Within ML-DFT-r2SCAN, amorphous SiO2/HfO2 with a mixed-oxide dipole layer (75% Rb, 25% In) (remark: a learned potential made the glass; this method failed a lab check; the HfO2 is largely crystalline) is found to have a threshold shift of -1.706 V.

Within ML-DFT-r2SCAN, AuPSe2 (C2/c) is found to have a formation energy of -0.06 eV per atom.

a-Ti28.5La5.8O65.7 was studied in ML-r²SCAN+rVV10 (remark: a learned potential made the glass), where its density equals 4.46 g/cm³.

Within ML-HSE06 + spin-orbit coupling, Al0.4375Ga0.5625Sb/Cd0.625Mg0.375Se (substrate: Zn0.125Cd0.875Se(001)) (remark: this method failed a lab check) is found to have a hole barrier from the first layer into the second of 1.72 eV.

FrSrMgFe3Br12 (P2/c) was studied in ML-r²SCAN+U+rVV10, where its hole mass equals 19.8 m_e.

A neutral La vacancy (V_{La}) in rhombohedral LaHfN3 (R-3c) (La-rich conditions) was studied in ML-DFT-r2SCAN, where its formation energy equals 7.96 eV.

Within ML-r²SCAN+rVV10, Pt3Si(110) [C2/m] grown on Ag2O3(010) [Fdd2] (remark: this method failed a lab check) is found to have a work of separation of 4.30 J/m².

A Ba vacancy (V_{Ba}) in monoclinic Ba2LaPuO6 (C2/m) (growth conditions most conducive to defect formation) was studied in ML-r²SCAN with HSE06 band edges (remark: further charges may be stable), where its formation energy with Fermi level in mid gap equals 1.32 eV.

a-SiCFH (atomic ratio Si:C:F:H = 33:37:14:16, 1.880 g/cc) was studied in ML-r²SCAN+rVV10 (remark: a learned potential made the glass), where its formation energy equals -0.35 eV/atom.

Within ML-r²SCAN with HSE06 band edges, Li substituting for Se (Li_{Se}) in monoclinic Cu2Ga2SeS3 (C2) (growth conditions most conducive to defect formation) (remark: further charges may be stable) is found to have a formation energy with Fermi level in mid gap of 1.79 eV.

triclinic Hf8TiBe7SiC14 (P-1) was studied in ML-DFT-r2SCAN, where its estimated band gap equals 0.00 eV.

Within ML-r²SCAN+rVV10 with HSE06 band edges, a Mg-on-Ca antisite (Mg_{Ca}) in monoclinic Mg2CaTe3 (Cc) (growth conditions most conducive to defect formation) (remark: further charges may be stable) is found to have a formation energy with Fermi level in mid gap of 0.07 eV.

oxygen in nickel at 800 K was studied in ML-DFT-r2SCAN, where its free energy of segregation to grain boundaries equals -1.28 eV.

Within ML-DD-RSH-CAM, Br substituting for S (Br_{S}) in hexagonal RbY2AgS4 (P6_3/mmc) (remark: further charges may be stable) is found to have a transition level above valence band (+1/0) of 3.21 eV.

Within ML-DFT-r2SCAN, RbBiPdF6 (P42nm) is found to have an electron effective mass of 22.5 electron masses.

SbF4 (P21/c) was studied in ML-DFT-r2SCAN, where its electronic permittivity by r2SCAN equals 2.54.